Predictions of a model fitted to DFT:

ML-r2SCAN+U predicts that Mo3(OH)I5 in C2/c has an estimated VBM–CBM gap of 2.07 eV.
ML-r2SCAN+rVV10 predicts that HgMg$_4$S$_5$ in R$\bar{3}$m has an estimated VBM–CBM gap of 1.17 eV.